At the ML-r2SCAN+rVV10 level, Ge11H13N3O3 (space group P-1) shows a splitting of the top two valence bands of 0.134 eV.